Machine-learning estimates

ML-r²SCAN on a learned potential's paths predicts that v_Fe migration in Fe₃BN (Pm3̄m, #221) (path: the easiest) has an E_mig of 1.39 eV. ML-r²SCAN on a learned potential's paths gives v_In migration in indium (In) (Fd3̄m, #227) (path: the easiest) an E_mig of 0.17 eV. ML-r²SCAN on a learned potential's paths gives diffusion of interstitial indium in ordered Ga₀.₅In₀.₅P (I4̄2d, #122) (ion charge: 3, path: the easiest) an E_mig of 0.79 eV. ML-r²SCAN on a learned potential's paths gives O migration by the vacancy mechanism in Gd3(BO3)S3 (P-1) (charge: -2, path: the easiest) an E_mig of 0.93 eV. ML-r²SCAN on a learned potential's paths predicts that Sc migration by the interstitial mechanism in Rb2Sc3GeN3 (Pmm2) (path: the easiest) has an E_mig of 1.20 eV. ML-r²SCAN on a learned potential's paths predicts that O migration by the vacancy mechanism in Cu3BO3 (R32) (path: the easiest) has an E_mig of 0.71 eV. ML-r²SCAN on a learned potential's paths gives Cu migration by the vacancy mechanism in CoCu3 (Pm-3m) (path: the easiest) an E_mig of 0.78 eV. ML-r²SCAN on a learned potential's paths predicts that diffusion of interstitial zinc in Ca₂Au₃Zn (Pmm2, #25) (path: the easiest) has an E_mig of 0.34 eV. ML-r²SCAN on a learned potential's paths predicts that v_Pd migration in NiPd₃ (P4/mmm, #123) (path: the easiest) has an E_mig of 0.83 eV. ML-r²SCAN on a learned potential's paths gives diffusion of interstitial strontium in SrZn (Pm3̄m, #221) (path: the easiest) an E_mig of 0.10 eV. ML-HSE06 on a learned potential's paths gives v_Ca migration in calcium peroxide (CaO₂) (Pa3̄, #205) (ion charge: 2, path: the easiest) an E_mig of 1.29 eV. ML-r²SCAN on a learned potential's paths predicts that diffusion of interstitial zinc in Zn₃MoN₄ (Pmn2₁, #31) (ion charge: 2, path: the easiest) has an E_mig of 0.29 eV. ML-r²SCAN+rVV10 on a learned potential's paths predicts that v_Al migration in Al₂HfS₅ (I4̄m2, #119) (ion charge: 3, path: the easiest) has an E_mig of 0.97 eV. ML-r²SCAN on a learned potential's paths gives v_Ti migration in indium titanate (In₂TiO₅) (Immm, #71) (ion charge: 2, path: the easiest) an E_mig of 2.27 eV. ML-HSE06 on a learned potential's paths gives diffusion of interstitial niobium in KNa₃Nb₄Te₄O₂₄ (R3, #146) (ion charge: 2, path: the easiest) an E_mig of 2.22 eV. ML-r²SCAN on a learned potential's paths gives v_Al migration in Al₆Tl₄O₁₅ (Pmma, #51) (ion charge: 3, path: the easiest) an E_mig of 1.99 eV. ML-r²SCAN on a learned potential's paths predicts that diffusion of interstitial bismuth in La₂Y₇Bi₃B₂C (P2/m, #10) (path: the easiest) has an E_mig of 0.85 eV. ML-r²SCAN+rVV10 on a learned potential's paths predicts that Zn migration by the interstitial mechanism in ZnCd7Te8 (F-43m) (charge: 2, path: the easiest) has an E_mig of 0.74 eV. ML-r²SCAN+rVV10 on a learned potential's paths gives v_As migration in ordered Al₀.₇₅Ga₀.₂₅As (P4̄3m, #215) (ion charge: -3, path: the easiest) an E_mig of 1.98 eV. ML-HSE06 on a learned potential's paths predicts that diffusion of interstitial nitrogen in germanium nitride (Ge₃N₄) (Pmn2₁, #31) (ion charge: 2, path: the easiest) has an E_mig of 1.22 eV. ML-r²SCAN on a learned potential's paths predicts that Ti migration by the vacancy mechanism in MnTi12 (Im-3) (path: the easiest) has an E_mig of 0.53 eV. ML-r²SCAN on a learned potential's paths gives diffusion of interstitial barium in Ba₂₄Bi₁₅TaO₆₄ (R3m, #160) (ion charge: 1, path: the easiest) an E_mig of 0.86 eV. ML-r²SCAN on a learned potential's paths predicts that Ca migration by the interstitial mechanism in Ca3BiN (Pm-3m) (charge: 2, path: the easiest) has an E_mig of 0.35 eV. ML-r²SCAN on a learned potential's paths predicts that diffusion of interstitial aluminum in Fe₂Al₃Si (Fd3̄m, #227) (path: the easiest) has an E_mig of 1.02 eV. ML-HSE06 on a learned potential's paths predicts that diffusion of interstitial zinc in zinc gallate (ZnGa₂O₄) (Imma, #74) (ion charge: 2, path: the easiest) has an E_mig of 0.07 eV. ML-r²SCAN+rVV10 on a learned potential's paths gives diffusion of interstitial silver in LuVAg₂S₂O₂ (Cm, #8) (ion charge: 1, path: the easiest) an E_mig of 0.01 eV. ML-HSE06 on a learned potential's paths gives v_Ag migration in AgSc₄O₆F (C2, #5) (ion charge: 1, path: the easiest) an E_mig of 0.65 eV. ML-HSE06 on a learned potential's paths predicts that diffusion of interstitial chlorine in calcium chloride (CaCl₂) (Pnma, #62) (ion charge: -1, path: the easiest) has an E_mig of 0.07 eV. ML-HSE06 on a learned potential's paths gives v_O migration in Sr₃SmAuO₆ (R3̄c, #167) (ion charge: -2, path: the easiest) an E_mig of 0.91 eV. ML-r²SCAN on a learned potential's paths predicts that diffusion of interstitial fluorine in strontium fluoride (SrF₂) (Fm3̄m, #225) (ion charge: -1, path: the easiest) has an E_mig of 0.61 eV. ML-r²SCAN on a learned potential's paths gives v_P migration in lithium barium phosphate (LiBaPO₄) (P6₃, #173) (ion charge: 3, path: the easiest) an E_mig of 1.99 eV. ML-r²SCAN on a learned potential's paths gives v_Na migration in NaB₁₃C₂ (Imma, #74) (ion charge: 3, path: the easiest) an E_mig of 0.99 eV.